Surrogate-model predictions

Task: estimate the surrogate r2SCAN+rVV10 result for P6_3/mmc NbSe2(0001) on Im-3m Fe(110).
Answer: work of separation per unit area 1.8 J m-2

Task: estimate the surrogate r2SCAN+rVV10 result for Cmcm ZrSi2(021) on P63/mmc Ru(10-10).
Answer: work of separation per unit area 4.6 J m-2